Machine-learning estimates, not calculations

{"compound": "Cmcm LaRh(001) on P4/mmm PdHg(111)", "method": "ML-predicted r2SCAN+rVV10", "work of separation [J/m²]": 2.46}